A fitted model's guesses for possibly hypothetical materials (not simulated directly)

an ML model of a dielectric-dependent hybrid+SOC run on potassium metaantimonate/barium stannate heterojunction on a (001) NaTa0.5Sb0.5O3 substrate (remark: this method failed a lab check) finished: conduction-band offset (second layer minus the first layer) = 2.1 eV
an ML model of a dielectric-dependent hybrid+SOC run on La0.5Bi0.5Al0.75Sc0.25O3/Ba0.5Sr0.5Sn0.5Ti0.5O3 heterojunction on a (001) GdScO3 substrate (remark: this method failed a lab check) finished: conduction-band offset (second layer minus the first layer) = 0.3 eV